Estimates, from a fitted model

Columns: ML-estimated shear modulus [GPa]; ML-estimated Debye temperature [K]; ML-estimated volume per atom [Å³]; ML-estimated coefficient of thermal conductivity [W/(m K)]
Ti₀.₉₁Ga₀.₀₉ is 49.8, 402, 17.20, 7.7
BeB₂O₄ (Pnma, No. 62) is 131, 1064, 7.54, 33.3
V₂Dy is 22.6, 199, 19.04, 8.2
CoSrAs is 34.5, 280, 22.0, 2.76
Rh₂TiZnSb₂ is 48.8, 281, 18.31, 6.1
K₁.₉₂Rb₀.₀₈YF₅ is 18.2, 313, 17.31, 1.94
Fe₉CoAl₄ is 76, 483, 12.25, 19.3
CoLaO₆PrSc is 80, 464, 12.48, 2.12
Al₁.₀₁Pt₂.₉₉ is 91, 290, 14.53, 22.2
Si7Bi2N6O8 is 65, 507, 12.86, 5.3
Al₀.₇₅Ga₀.₂₅ is 28.7, 361, 17.02, 134
Fe₀.₉₇Ni₀.₀₃ is 76, 456, 11.79, 68
FeInAl₃SbAs₄ is 34.3, 295, 22.6, 3.12
Cr₂Ge₀.₉₉Si₀.₀₁C is 82, 469, 11.33, 17.2
CuSeO₄ is 29.1, 341, 12.29, 3.10
SrDy2Ga2O7 is 77, 478, 12.51, 2.86
Zn0.99Mn0.01O2H2 is 16.4, 345, 10.61, 6.9
Na₂V₄O₁₁ is 31.0, 427, 12.32, 3.02
SO2F2 is 5.2, 190, 14.98, 1.72
V₂Mn₁₀In is 72, 397, 13.41, 6.2
PdCl₄ (Fdd2, No. 43) is 7.9, 168, 24.2, 2.98
NiCaS₂ (Cmcm, No. 63) is 32.9, 365, 18.50, 3.18
AuPdNb₂ is 64, 265, 16.64, 29.9
Zr₂SmRbO₆ is 81, 495, 14.41, 2.68